Within ML-r2SCAN with HSE06 band edges, B on the Ge site (BGe) in Ag2BeGeSe4 (space group I-4, tetragonal) (remark: further charges may be stable) is found to have an E(−/0) - E_VBM of 0.12 eV.

Pm on Cu's site in CuBSe2 (space group Pna21) was studied in ML-r2SCAN with HSE06 band edges (remark: further charges may be stable; 4f levels left out), where its E(−/0) - E_VBM equals 1.74 eV.